Calculated results with some random noise added

Crystal; Space group; System; Functional; Remark; Result
Hf0.5Zr0.5O2 in hafnia's polar orthorhombic form, with Hf and Zr in alternate (001) planes; -; oxygen vacancy beside strontium in place of one hafnium atom; approximate HSE06; -; thermodynamic -2/-4 level above the valence band 5.31 eV
4H-SiC; P63mc; C vacancy; approximate HSE06; -; ε(+2/+1) − E_V 1.08 eV
θ-Al2O3; C2/m; complex of Mg replacing an Al atom and Si substituting for Al; approximate HSE06; -; equilibrium binding energy at the conduction band's bottom -0.16 eV
diamond cubic Si; Fd-3m; complex of one Li atom in an interstitial position and the Si vacancy at nearest-neighbour separation; approximate HSE06; "the atom fills the vacancy; the host may rearrange around v_Si(-2)"; binding energy (positive if they attract) (v_Si(-2) + Li_i(+1) + e⁻ → v_Si–Li_i(-2)) 1.29 eV
monoclinic HfO2; -; Lu in place of one Hf atom paired with an Y atom occupying a Hf site; approximate HSE06; -; pair binding energy at total charge 0 0.98 eV
α-quartz SiO2; P3221; B atom occupying a Si site paired with Ga substituting for Si; approximate HSE06; the host may rearrange around B_Si–Ga_Si(0); position of the 0/-1 level above the VBM 1.78 eV
bixbyite In2O3; -; Ge_In substitutional defect and one N atom in place of a host O atom on neighbouring sites; approximate HSE06; -; pair binding energy (Ge_In(+1) + N_O(-1) → Ge_In–N_O(0)) 0.71 eV
m-ZrO2; -; 1NN complex of substitutional Ca on the Zr site with Mg on the Zr sublattice; approximate HSE06; "the host may rearrange around Ca_Zr–Mg_Zr(0); the host may rearrange around Ca_Zr–Mg_Zr(-1)"; location of ε(0/-1) above the valence band edge 1.58 eV